- BaCaGe3 (Cmcm), (112) slab: ML-RPBE adsorption energy of H by RPBE -0.04 eV
- LiCd2GaSe4 (I-42m), (102) slab: ML-RPBE adsorption energy of O by RPBE 1.82 eV